Rough figures, taken from calculations and perturbed at random

With approximate HSE06, we obtain for the first-neighbour pair formed by the Al_Hf substitutional defect and a single Sr atom replacing Hf in monoclinic HfO2 (remark: the host may rearrange around Al_Hf–Sr_Hf(0); the host may rearrange around Al_Hf–Sr_Hf(-1)) a 0/-1 thermodynamic level (from VBM) of 0.88 eV.
Calculations on a single Hf atom replacing Al with a single La atom replacing Al as its nearest neighbour in alpha-Al2O3 [R-3c] with approximate HSE06 (remark: some electrons of Hf_Al–La_Al(-2) may be the host's own; the host may rearrange around Hf_Al–La_Al(-2); some electrons of Hf_Al(-2) may be the host's own) yield a binding energy when E_F lies at the conduction band's bottom of 0.86 eV.
Calculations on C substituting for Si next to an extra Cr atom between lattice sites in silicon with approximate HSE06 yield a stabilization energy of the pair in C_Si(0) + Cr_i(+1) → C_Si–Cr_i(+1) of -0.21 eV.
Calculations on substitutional boron on the gallium sublattice paired with the gallium vacancy in wurtzite GaN with approximate HSE06 (remark: B_Ga–v_Ga can rearrange into a lower defect) yield a binding energy (positive if they attract) (B_Ga(0) + v_Ga(-3) → B_Ga–v_Ga(-3)) of 0.23 eV.
With approximate HSE06, we obtain for Cl substituting for C beside a B_Si substitution in 4H-SiC an energy lowering upon pairing, B_Si(-1) + Cl_C(+2) → B_Si–Cl_C(+1) of 2.48 eV.
Calculations on a nearest-neighbor pair of S replacing a C atom and B in place of one C atom in diamond with approximate HSE06 yield an equilibrium binding energy at the valence band's top of 2.89 eV.
Calculations on interstitially diffusing Ta, q = +3 in Ga2O3 [C2/m] (β-phase) with approximate HSE06 (remark: In r2SCAN a form with the displaced host atom further from the guest, or the host further rearranged, lies up to 0.5 eV below the lowest compact form) yield a migration barrier (along [0 0 1]) of 1.29 eV.
With approximate HSE06, we obtain for the F_O-W_Hf complex in Hf0.5Zr0.5O2 in hafnia's polar orthorhombic form, with Hf and Zr in alternate (001) planes a binding energy (Fermi level at the host's own trapped hole's level) of -0.37 eV.
With approximate HSE06, we obtain for a complex of a vacant Si site and interstitial H in α-quartz SiO2 a binding energy, neutral complex from neutral partners of 4.93 eV.
Calculations on the 1NN complex of a vacancy left by a missing O atom with F substituting for O in cubic Y2O3 [Ia-3] with approximate HSE06 yield a binding energy (positive if they attract) (between neutral defects) of -0.19 eV.